Estimates, from a fitted model

For each compound: ML-estimated volume per atom V₀ [Å³]; ML-estimated characteristic Debye temperature [K]; ML-estimated formation enthalpy [eV per atom]
Co2FeS4 15.2, 412, -0.54
K2ZnGeTe4 32, 159, -0.70
HS2Br2NO4 17.5, 180, -0.58
Ta0.86W0.14C 10.8, 583, -0.65
La3AlNiO7 13.6, 425, -3.28
YN6 13.9, 367, -0.04
CsNa4Te4N3O2 25, 182, -0.64
Ba2DyRu0.75Ir0.25O6 14.7, 399, -2.75